Machine-learning estimates, not calculations

compound & functional & remark & work of interfacial separation [J m⁻²] \\
\hline
P213 RhSi(111) on Fd-3m Ag2MoO4(111) & surrogate r2SCAN+rVV10 & this method failed a lab check: work of separation & 1.45 \\
cubic Cu(110)/hexagonal NiSb(10-11) interface & surrogate r2SCAN+rVV10 & - & 2.78 \\
P4/mmm FePt(001) on Imma Zn2SnO4(101) [spinel (111)] & surrogate r2SCAN+rVV10 & this method failed a lab check: work of separation & 1.9 \\
orthorhombic LaRh(001)/hexagonal MgTe(10-10) interface & surrogate r2SCAN+rVV10 & this method failed a lab check: work of separation & 1.2 \\
cubic YSe(100)/rhombohedral PtCoO$_{2}$(0001) interface & surrogate r2SCAN+rVV10 & - & 4.46 \\
Im-3m Nb(110) on C2/m CoGe(110) & surrogate r2SCAN+rVV10 & - & 4.19 \\
cubic CoSi$_{2}$(110)/cubic HfW$_{2}$(111) interface & surrogate r2SCAN+rVV10 & - & 4.74 \\
cubic HoHg(100)/tetragonal Sr$_{4}$As$_{2}$O(001) interface & surrogate r2SCAN+rVV10 & this method failed a lab check: work of separation & 1.25 \\
cubic LuIr$_{2}$(110)/cubic Fe(111) interface & surrogate r2SCAN+rVV10 & - & 4.24 \\
cubic TiTc(110)/cubic TiC(100) interface & surrogate r2SCAN+rVV10 & - & 3.98 \\
Fm-3m CrN(100) on I4/mcm SrS2(112) & surrogate r2SCAN+rVV10 & - & 1.22 \\
cubic PrHg(100)/orthorhombic LaRhO$_{3}$(001) interface & surrogate r2SCAN+rVV10 & this method failed a lab check: work of separation & 4.03 \\
hexagonal Ru(10-10)/orthorhombic CoGe$_{2}$(201) interface & surrogate r2SCAN+rVV10 & - & 3.92 \\
cubic Co$_{2}$FeSi(110)/orthorhombic NdScO$_{3}$(100) interface & surrogate r2SCAN+rVV10 & this method failed a lab check: work of separation & 1.99 \\
tetragonal Sn(101)/hexagonal InN(10-10) interface & surrogate r2SCAN+rVV10 & this method failed a lab check: work of separation & 1.54 \\
P4/nmm ZrSiS(001) on Pca21 HfO2(110) & surrogate r2SCAN+rVV10 & this method failed a lab check: work of separation & 0.61 \\
orthorhombic RuB$_{2}$(100)/TiSi$_{2}$(001) (Fddd) interface & surrogate r2SCAN+rVV10 & - & 3.76 \\
rhombohedral LiRhO$_{2}$(10-14)/tetragonal CdGeAs$_{2}$(100) interface & surrogate r2SCAN+rVV10 & - & 1.26 \\
I4/mcm Hf2Si(211) on I-4 Zr3Te(110) & surrogate r2SCAN+rVV10 & - & 3.71 \\
trigonal Sc$_{2}$C(0001)/hexagonal Ti$_{5}$Si$_{3}$(10-11) interface & surrogate r2SCAN+rVV10 & - & 2.58 \\
TiSi$_{2}$(010) (Cmcm)/hexagonal Na$_{3}$P(10-10) interface & surrogate r2SCAN+rVV10 & this method failed a lab check: work of separation & 0.88 \\
P4/mmm NbIr(101) on P63/mmc Na3P(10-10) & surrogate r2SCAN+rVV10 & this method failed a lab check: work of separation & 1.45 \\
cubic Pr$_{2}$O$_{3}$(100)/SiO$_{2}$(001) (I-42d) interface & surrogate r2SCAN+rVV10 & - & 2.28 \\
orthorhombic Bi$_{2}$Al$_{4}$O$_{9}$(010)/orthorhombic La$_{2}$TiO$_{5}$(100) interface & surrogate r2SCAN+rVV10 & - & 0.73 \\
hexagonal AuSn(10-11)/rhombohedral HgIn(10-14) interface & surrogate r2SCAN+rVV10 & - & 1.4 \\
orthorhombic Co$_{2}$Si(001)/tetragonal Ta$_{5}$Si$_{3}$(110) interface & surrogate r2SCAN+rVV10 & - & 4.5 \\
P-6m2 TaN(11-20) on Pm-3m YPt3(111) & surrogate r2SCAN+rVV10 & - & 4.31 \\
tetragonal FePt(001)/cubic ThO$_{2}$(111) interface & surrogate r2SCAN+rVV10 & this method failed a lab check: work of separation & 1.55 \\
cubic HfRu(100)/monoclinic Ni$_{3}$Sn$_{4}$(20-1) interface & surrogate r2SCAN+rVV10 & - & 3.43 \\
orthorhombic Cu$_{2}$SnTe$_{3}$(121)/orthorhombic BaPd(010) interface & surrogate r2SCAN+rVV10 & - & 1.56 \\
cubic ZrMo$_{2}$(100)/hexagonal NbN(10-11) interface & surrogate r2SCAN+rVV10 & - & 4.07 \\
I4/mmm HfH2(101) on Pm-3m TmTl(110) & surrogate r2SCAN+rVV10 & - & 1.94 \\